Approximate values from a learned model for materials that may not exist (not calculations):

We ran ML-r2SCAN with HSE06 band edges on Ti on Si's site in Ba2CaSi2O7 [P-421m] (in the growth that favours it most) (remark: further charges may be stable) and found that its formation energy ΔE_f with the Fermi level at the center of the bandgap is 0.64 eV.
We ran ML-r2SCAN with HSE06 band edges on antisite sulfur on the silver sublattice (SAg) in AgIrO₈S₂ [C2/m, monoclinic] (optimal growth conditions for forming the defect) (remark: further charges may be stable) and found that its formation energy ΔE_f with the Fermi level at the center of the bandgap is 3.78 eV.
We ran an ML model of the study of a defect (r2SCAN+rVV10, against HSE06's band edges) on Nb on Sn's site in Zn2Sn2Sb3As [C2] (remark: further charges may be stable) and found that its ΔE_f of the defect at midgap under optimal growth conditions for its formation is 2.50 eV.
When Fe on Ta's site in SrGaTaO5 [C2/c] (in the growth that favours it most) is calculated with ML-r2SCAN with HSE06 band edges (remark: further charges may be stable), the formation energy ΔE_f with the Fermi level at the center of the bandgap is 1.15 eV.
When a magnesium substitutional on gallium (MgGa) in AgCd₂GaS₄ [Pmn2₁, orthorhombic] (optimal growth conditions for forming the defect) is calculated with ML-r2SCAN with HSE06 band edges (remark: further charges may be stable), the formation energy ΔE_f with the Fermi level at the center of the bandgap is 0.50 eV.
We ran ML-r2SCAN with HSE06 band edges on an iridium substitutional on tin (IrSn) in Hf₃O₂₀Sn₇ [Cmmm, orthorhombic] (optimal growth conditions for forming the defect) (remark: further charges may be stable) and found that its formation energy ΔE_f with the Fermi level at the center of the bandgap is 0.68 eV.
We ran ML-r2SCAN with HSE06 band edges on interstitial oxygen (Oᵢ) in barium zinc oxide [P4̄m2, tetragonal] (optimal growth conditions for forming the defect) (remark: further charges may be stable) and found that its formation energy ΔE_f with the Fermi level at the center of the bandgap is 1.20 eV.
When a titanium substitutional on aluminum (TiAl) in AlAsSeZn [R3m, rhombohedral] is calculated with an ML model of the study of a defect (r2SCAN, against HSE06's band edges) (remark: further charges may be stable), the ΔE_f of the defect at midgap under optimal growth conditions for its formation is 1.73 eV.
We ran ML-r2SCAN with HSE06 band edges on Dy on Ac's site in AcIO5 [C2/c] (in the growth that favours it most) (remark: further charges may be stable) and found that its formation energy ΔE_f with the Fermi level at the center of the bandgap is 0.62 eV.
We ran ML-r2SCAN+rVV10 with HSE06 band edges on S on Tl's site in Tl3GdS3 [P21/m] (in the growth that favours it most) (remark: further charges may be stable) and found that its formation energy ΔE_f with the Fermi level at the center of the bandgap is 1.07 eV.
We ran ML-r2SCAN+rVV10 with HSE06 band edges on F on S's site in HgIn4P4S [R3m] (in the growth that favours it most) (remark: further charges may be stable) and found that its formation energy ΔE_f with the Fermi level at the center of the bandgap is 0.71 eV.
When a manganese substitutional on mercury (MnHg) in BaHgSe₂ [Pmc2₁, orthorhombic] (optimal growth conditions for forming the defect) is calculated with ML-r2SCAN+rVV10 with HSE06 band edges (remark: further charges may be stable), the formation energy ΔE_f with the Fermi level at the center of the bandgap is 0.01 eV.
When Ni on Mg's site in MgSiO3 [R-3] (in the growth that favours it most) is calculated with ML-r2SCAN with HSE06 band edges (remark: further charges may be stable), the formation energy ΔE_f with the Fermi level at the center of the bandgap is 0.04 eV.
When a sulfur substitutional on oxygen (SO) in potassium metaphosphate [P2₁/c, monoclinic] (optimal growth conditions for forming the defect) is calculated with ML-r2SCAN with HSE06 band edges (remark: further charges may be stable), the formation energy ΔE_f with the Fermi level at the center of the bandgap is 0.58 eV.
When an oxygen substitutional on sulfur (OS) in BeHgS₂ [Pna2₁, orthorhombic] (optimal growth conditions for forming the defect) is calculated with ML-r2SCAN with HSE06 band edges (remark: further charges may be stable), the formation energy ΔE_f with the Fermi level at the center of the bandgap is 1.56 eV.
We ran ML-r2SCAN with HSE06 band edges on a silver substitutional on gallium (AgGa) in Ba₂Ga₂MgP₄ [C2/m, monoclinic] (optimal growth conditions for forming the defect) (remark: further charges may be stable) and found that its formation energy ΔE_f with the Fermi level at the center of the bandgap is 0.64 eV.
We ran ML-r2SCAN with HSE06 band edges on an antimony substitutional on germanium (SbGe) in Ag₂BeGeS₄ [I4̄, tetragonal] (optimal growth conditions for forming the defect) (remark: further charges may be stable) and found that its formation energy ΔE_f with the Fermi level at the center of the bandgap is 1.15 eV.
When interstitial ruthenium (Ruᵢ) in I₂Sn₂Te [Pnma, orthorhombic] is calculated with an ML model of the study of a defect (r2SCAN+rVV10, against HSE06's band edges) (remark: further charges may be stable), the ΔE_f of the defect at midgap under optimal growth conditions for its formation is 2.24 eV.
We ran ML-r2SCAN with HSE06 band edges on a silver vacancy (VAg) in Ag₂AlFrInS₁₂Sc₅ [Fdd2, orthorhombic] (optimal growth conditions for forming the defect) (remark: further charges may be stable) and found that its formation energy ΔE_f with the Fermi level at the center of the bandgap is 0.05 eV.
When Ag on Cd's site in MgCdS2 [P-4m2] is calculated with an ML model of the study of a defect (r2SCAN+rVV10, against HSE06's band edges, with one trapped carrier's self-interaction removed) (remark: further charges may be stable), the ΔE_f of the defect at midgap under optimal growth conditions for its formation is 0.66 eV.
We ran ML-r2SCAN with HSE06 band edges on Ba on Cs's site in Cs2UO2(P2O7) [Pmmn] (in the growth that favours it most) (remark: further charges may be stable) and found that its formation energy ΔE_f with the Fermi level at the center of the bandgap is -0.25 eV.
When a protactinium vacancy (VPa) in K₂O₆PaTa [Fm3̄m, cubic] (optimal growth conditions for forming the defect) is calculated with ML-r2SCAN with HSE06 band edges (remark: further charges may be stable), the formation energy ΔE_f with the Fermi level at the center of the bandgap is 4.15 eV.
When an erbium substitutional on gallium (ErGa) in GaRbSe₂ [C2/c, monoclinic] (optimal growth conditions for forming the defect) is calculated with ML-r2SCAN+rVV10 with HSE06 band edges (remark: further charges may be stable), the formation energy ΔE_f with the Fermi level at the center of the bandgap is 1.08 eV.
We ran ML-r2SCAN with HSE06 band edges on interstitial hydrogen (Hᵢ) in Ca₂Li₄MgN₆Si₂ [C2/m, monoclinic] (optimal growth conditions for forming the defect) (remark: further charges may be stable) and found that its formation energy ΔE_f with the Fermi level at the center of the bandgap is 1.44 eV.